Estimates, from a fitted model

Table. ML-estimated atomic volume [Å³].
Li2Al2Bi2O7: 13.05
Ce2Ir2Cd (P4/mbm): 22.1
LaCdGa: 25.1
Sb10Pb7Cl8O18: 19.19
NaCdFe2As3O12: 12.96
NdNbO3: 12.96
K2Cu0.1Co0.9P4H8O16: 11.63
Si5H6Ba4Se2Cl10: 24.0
Al4BaF2H8O2: 10.82
Ba3Te4: 39.5
NaEu2CCl3N2: 21.0
Ni5Sb3: 15.17
PbSF (C2/m): 20.1
KCs2RhF6: 18.60
Cs4MnFeBr8: 36.1
Rb3Zr4AuO3: 21.5